# Neural-network predictions

When Ba4NaSeCl3F4 (P21, no. 4) is calculated with ML-r2SCAN+rVV10, the estimated electronic band gap is 3.71 eV.

When a Ga3Mg/a-ZrO2 gate stack, interfacial oxygen 4.5 nm⁻² is calculated with ML-DFT (r2SCAN) (remark: a learned potential made the glass; this method failed a lab check), the eWF is 3.95 eV.